Machine-learning estimates, not calculations

compound	theory	work of separation [J m-2]
trigonal MgBe2N2(0001)/trigonal SnSe2(0001)	ML-estimated r²SCAN+rVV10	0.33